Machine-learning estimates, not calculations

formula & functional & remark & work of separation W_sep [J/m²] \\
\hline
CoPt(100) with a SrNbO3(100) overlayer & ML-r²SCAN+rVV10 & - & 2.92 \\
body-centered cubic W(111) with a Rh(100) overlayer & ML-r²SCAN+rVV10 & - & 5.51 \\
Cu2ZnGeTe4(001) with a Ba2ZnN2(001) overlayer & ML-r²SCAN+rVV10 & - & 1.54 \\
Nb(111) with a ZrSi2(021) overlayer & ML-r²SCAN+rVV10 & - & 4.07 \\
tetragonal GeO2(110) with a NbRuSb(110) overlayer & ML-r²SCAN+rVV10 & - & 1.88 \\
RbHoS2(0001) with a monoclinic HfO2(10-1) overlayer & ML-r²SCAN+rVV10 & - & 0.29 \\
P4/mmm FePt(100) on Pm-3m LaZn(100) & ML-r²SCAN+rVV10 & - & 3.67 \\
P63/mmc Mg(10-11) on Fm-3m ErSb(100) & ML-r²SCAN+rVV10 & - & 1.16 \\
Ta(110)/polar orthorhombic hafnia-type HfO2(100) & ML-r²SCAN+rVV10 & this method failed a lab check: a work of adhesion's change between two substrates & 2.53 \\
Ag2GeS3(100) with a NbTe4(100) overlayer & ML-r²SCAN+rVV10 & this method failed a lab check: work of separation & 0.36 \\
CaCO3(0001) with a TbZn(111) overlayer & ML-r²SCAN+rVV10 & this method failed a lab check: work of separation & 1.45 \\
P-6m2 NbN(10-12) on C2/m Ni3Sn4(001) & ML-r²SCAN+rVV10 & - & 3.41 \\
Pnma MoGe2(101) on Cmc21 Ge2ON2(110) & ML-r²SCAN+rVV10 & this method failed a lab check: work of separation & 1.86 \\
Al(001)/LiGaO2(100) & ML-r²SCAN+rVV10 & this method failed a lab check: a work of adhesion's change between two substrates & 2.02 \\
Ti(0001) with a NdSb(100) overlayer & ML-r²SCAN+rVV10 & - & 2.23 \\
Pd3B(001) with an Ir2Si(001) overlayer & ML-r²SCAN+rVV10 & - & 3.94 \\